Take the ML-estimated electron affinity of Ba1.75Sn0.25N2 to be 1.6 electronvolts.